Surrogate-model predictions

* interface between Pt(001) and TiSi2(111) (C49 type): estimated r2SCAN+rVV10 (remark: this method has passed no lab check, and failed one on pairs that react) work of separation 4.58 J/m2
* orthorhombic HfSi2(021)/rhombohedral CuGaO2(01-12) interface: estimated r2SCAN+rVV10 (remark: this method failed a lab check: work of separation) work of separation 1.07 J/m2
* hexagonal Hf(0001)/orthorhombic LaOS(110) interface: estimated r2SCAN+rVV10 (remark: this method failed a lab check: work of separation) work of separation 2.49 J/m2
* P4/mmm CuAu(101) on Fd-3m Ag2MoO4(111): estimated r2SCAN+rVV10 (remark: this method failed a lab check: work of separation) work of separation 1.1 J/m2